Machine-learning estimates, not calculations

Pnma Sn2S3(001) on P2/c InTaO4(010) by surrogate r²SCAN+rVV10 -> work of separation 0.4 J/m²
cubic CoSi (110)/cubic TmAu (110) by surrogate r²SCAN+rVV10 -> work of separation 2.9 J/m²